Machine-learning estimates, not calculations

Within ML-HSE06, P replacing Si adjacent to vanadium replacing Si in 3C-silicon carbide is found to have an association energy (positive if bound) for P_{Si}[+] + vanadium_{Si}[+] → (P_{Si}–vanadium_{Si})[2+] of -0.46 eV.